Surrogate-model predictions

Compound & Theory & Work of separation W_sep [J m⁻²] \\
\hline
Pbcn Rh2O3(010) on R-3c NdAlO3(11-20) & surrogate r2SCAN+rVV10 & 2.45 \\